ML estimates for known or invented materials (not simulated directly):

We ran ML-r2SCAN meta-GGA on BaIn5Rh2 [Immm] and found that its Poisson ratio is 0.296.